# Neural-network predictions for materials that may not exist (not first-principles results)

| formula | space group | method | effective mass (holes) [m0] |
|---|---|---|---|
| Ac2GeMoO8 | #82 | ML-r2SCAN | 5.0 |